Calculated results with some random noise added

[approximate HSE06] ferroelectric orthorhombic HfO2, Y at a Hf site paired with Y in place of one Hf atom (remark: the host may rearrange around Y_Hf–Y_Hf(+1); the host may rearrange around Y_Hf(+1)): complex binding energy, Y_Hf(0) + Y_Hf(+1) → Y_Hf–Y_Hf(+1) = 0.04 eV
[approximate HSE06] corundum (Al2O3), Zn_Al substitution: E(0/-1) − E_VBM = 0.63 eV